These calculated values have been blurred a little, so none is exact.

The approximate r2SCAN+rVV10 with HSE06 band edges prediction for the valence band offset (HfSe3 relative to WSi2N4) of a WSi2N4/HfSe3 heterobilayer (remark: this method failed a lab check: barrier for holes) is about -0.2 eV.
For Ge-doped Ti at 850 K, the strongest segregation energy expected from approximate DFT-r2SCAN is about -0.3 eV.
For the 3D migration barrier of interstitial arsenic (As_i) diffusion in rhombohedral lithium tantalate (+3 charge state), approximate DFT-HSE06 yields 3.1 eV.
The short answer is that the approximate r2SCAN (Ansatz, on VASP's structure) energy change on segregation from the bulk for aluminum substituted for silicon at site 1 (next to 1 Ge and 3 Si) in atomic plane 3 of wide sample 3 of an amorphous Ti0.50(Si,Ge)0.50 contact on Si0.5Ge0.5 is about -0.30 eV.
Applied to V_Cu-mediated Ag_Cu diffusion in fcc copper, approximate DFT-r2SCAN gives the formation energy ΔEf per vacancy as 1.2 eV.
Property: migration energy along [0 0 1]; system: interstitial gallium (Ga_i) diffusion in orthorhombic disilicon dinitride oxide (+1 charge state); approximate DFT-HSE06 value: about 0.49 eV.
Note that the approximate r2SCAN+rVV10 with HSE06 band edges conduction band offset (As2Se3 relative to BiOI) for As2Se3(010) on a BiOI(001) substrate is 1.21 eV.
In the case of ScF3(110) contacted by HfRu(110) (remark: this method failed a lab check: a barrier's change between two metals on one substrate), the p-type Schottky barrier from approximate r2SCAN+rVV10 with HSE06 band edges is about 6.92 eV.
